Properties predicted by machine learning (not calculations).

At the ML-r2SCAN+rVV10 level, I41/amd BaCu2O2(001) on Fddd TiGe2(010), fit 4 (remark: this method failed a lab check) shows an ideal work of separation of 1.5 J m⁻².
According to ML-r²SCAN, cubic Be6Ti2Ru (Fm-3m) has a bulk modulus K of 148 GPa.
At the ML-r²SCAN level, an orthorhombic Pa2Si2O9(001) slab (Pmmn) shows a γ_surf of 0.8 J m⁻².
At the ML model of a dielectric-dependent hybrid + spin-orbit coupling level, the Ca0.5Ba0.5HfO3/LaSc0.5Ga0.5O3 heterojunction, strained to Ba0.5Pb0.5Hf0.75Sn0.25O3 (001) (remark: this method failed a lab check) shows a valence band offset of Ba0.5Ca0.5HfO3 with respect to LaGa0.5Sc0.5O3 of -0.5 eV.
At the ML-r²SCAN level, C4H4O2N2 (P-1) shows an electron effective mass m* of 3 m0.
According to ML-r2SCAN+rVV10 with HSE06 band edges, Immm V3B4(112) deposited on R-3c Al2O3(0001) (remark: this method failed a lab check) has an n-type Schottky barrier of 4.6 eV.
At the ML-r2SCAN+rVV10 level, Sb(0001) on Al-ended Ti2AlC(0001) (211 MAX structure) (remark: this method failed a lab check) shows an ideal work of separation of 0.8 J m⁻².
At the ML-r2SCAN+U level, a neutral oxygen monovacancy in monoclinic CaLaFeWO6 (Pc) (at the O-rich extreme) shows an E_f of 5.4 eV.
According to ML-r²SCAN, Er2LuN2 (C2) (remark: 4f levels left out) has a predicted electronic band gap of 0.0 eV.
At the ML-r²SCAN level, rhombohedral ordered TlSbTe0.25S1.75 (R3m) shows a predicted electronic band gap of 0.6 eV.
According to ML-HSE06, a rhombohedral copper aluminum sulfide(01-12) slab (R-3m) (from the bulk band edges) has an IP of 6.5 eV.
At the ML-r2SCAN+rVV10 with HSE06 band edges level, P4/nmm ZrS(001) deposited on P-43m Cu3VS4(110) (remark: this method failed a lab check) shows an n-type Schottky barrier of 0.7 eV.